# Predictions of a model fitted to DFT for materials that may not exist (not simulated directly)

When an Al₀.₁₂₅Ga₀.₈₇₅As₀.₄₃₇₅P₀.₅₆₂₅/In₀.₄₃₇₅Al₀.₅₆₂₅As₀.₁₈₇₅P₀.₈₁₂₅ heterostructure, coherently strained to (001)-oriented Si₀.₂₅Ge₀.₇₅ is calculated with ML-HSE06+SOC (remark: this method failed a lab check), the ΔEv (Al₀.₁₂₅Ga₀.₈₇₅As₀.₄₃₇₅P₀.₅₆₂₅ relative to In₀.₄₃₇₅Al₀.₅₆₂₅As₀.₁₈₇₅P₀.₈₁₂₅) is 0.38 eV. When the (010) surface plane of MgTi₅N₆ in C2/m is calculated with ML-DFT-r2SCAN, the specific surface energy is 2.21 J/m^2. When SrCdAlSi2N5 in P21 is calculated with ML-DFT-r2SCAN, the ε_elec from r2SCAN is 4.82. When a potassium monovacancy (VK) in K₂Ag₄Be₂O₅ in P4₂/mnm is calculated with ML-DD-RSH-CAM (remark: further charges may be stable), the (0/-1) defect level above the top of the valence band is 0.88 eV. We ran ML-DFT-r2SCAN on ZrNi₂Ga on top of GaN(000-1) and found that its specific interfacial energy is 0.57 J/m^2. We ran ML-r2SCAN+rVV10 with HSE06 band edges on lithium on the mercury site (LiHg) in MgHgCd₂S₄ in I-42m (at the chemical potential limit most favorable to the defect) (remark: further charges may be stable) and found that its formation energy for EF in the middle of the band gap is 0.37 eV. When the (01-15) surface plane of SnVO₂ in R-3m is calculated with ML-DFT-r2SCAN, the specific surface energy is 0.68 J/m^2. We ran ML-r2SCAN+rVV10 on Ni(001) on YTaO4(010) (M′-fergusonite structure) (remark: this method failed a lab check) and found that its W_sep is 1.15 J/m^2. We ran ML-r2SCAN+rVV10 on Ti₂IrAg₂ in I4/mmm and found that its rigidity modulus is 59 GPa. When Pmn21 Cu2MgSiS4(010) on R-3m RbPrSe2(0001) is calculated with ML-r2SCAN+rVV10 with HSE06 band edges (remark: 4f levels left out), the ΔEv (Cu₂MgSiS₄ relative to RbPrSe₂) is -2.76 eV. When MgCd₃Te₄ in P-43m is calculated with ML-r2SCAN and r2SCAN+rVV10, the ε(0) is 9.5. When the (10-12) surface plane of Ca₃MnSi₂O₉ in P-3m1 is calculated with ML-r2SCAN+U, the specific surface energy is 1.42 J/m^2. We ran ML-DFT-r2SCAN on Cd3Ga3Co4Rh2 in P-6m2 and found that its estimated band gap is 0.00 eV. When MgPd on ZnO(000-1) is calculated with ML-r2SCAN with HSE06 band edges (remark: this method failed a lab check), the n-SBH is 0.12 eV. When Li2Ag(CO3)2 in P-1 is calculated with ML-r2SCANh, the electronic contribution to the dielectric constant is 3.30. We ran ML-DFT-r2SCAN on nickel containing dissolved bromine at 750 kelvin and found that its grain-boundary segregation free energy ΔG_seg is -1.24 eV.